Formula; Method; Remark; Predicted Tauc gap [eV]
a-Zr0.5Al0.28Ta0.14Si0.08O1.93; ML-r²SCAN with HSE06's shift; "a learned potential made the glass; this method failed a lab check"; 5.1
amorphous Ta71La21W8 oxide; ML-r²SCAN with HSE06's shift; "a learned potential made the glass; this method failed a lab check"; 4.5
amorphous hafnium titanium oxynitride (Hf0.78Ti0.22O0.858N0.761); ML-r²SCAN with HSE06's shift; "a learned potential made the glass; this method failed a lab check"; 3.1
amorphous Co74Zr26 oxide; ML-r²SCAN with HSE06's shift; "a learned potential made the glass; this method failed a lab check"; 3.9
amorphous aluminum silicon zirconium oxynitride (Al0.47Si0.35Zr0.18O1.537N0.152); ML-r²SCAN with HSE06's shift; "a learned potential made the glass; this method failed a lab check"; 5.0
amorphous B48Hf40P12 oxide; ML-r²SCAN with HSE06's shift; "a learned potential made the glass; this method failed a lab check"; 6.2
a-As0.41Sb0.35Se0.2S0.04; ML-r²SCAN with HSE06's shift; "a learned potential made the glass; this method failed a lab check"; 0.6
a-Ge0.56S0.33In0.11; ML-r²SCAN with HSE06's shift; "a learned potential made the glass; this method failed a lab check"; 0.5
a-As0.49Sc0.36Sn0.1Sb0.05; ML-r²SCAN with HSE06's shift; "a learned potential made the glass; this method failed a lab check"; 1.6
amorphous zirconium yttrium oxynitride (Zr0.77Y0.23O1.022N0.575); ML-r²SCAN with HSE06's shift; "a learned potential made the glass; this method failed a lab check"; 3.3
a-Si0.52Mg0.34Al0.14O1.59; ML-r²SCAN with HSE06's shift; "a learned potential made the glass; this method failed a lab check"; 6.0
a-Mo0.42Te0.38Sb0.2; ML-r²SCAN with HSE06's shift; "a learned potential made the glass; this method failed a lab check"; 1.5
a-Al0.47Hf0.44La0.09O1.72; ML-r²SCAN with HSE06's shift; "a learned potential made the glass; this method failed a lab check"; 5.8
a-Na0.45Al0.43Si0.12O1.11; ML-r²SCAN with HSE06's shift; "a learned potential made the glass; this method failed a lab check"; 4.9
amorphous 61.1ZrO2-25Ta2O5-9Al2O3-4.9Lu2O3 (mol%); ML-r²SCAN with HSE06's shift; "a learned potential made the glass; this method failed a lab check"; 4.9
a-Al0.53Zr0.29Zn0.1Pb0.08O1.55; ML-r²SCAN with HSE06's shift; "a learned potential made the glass; this method failed a lab check"; 4.8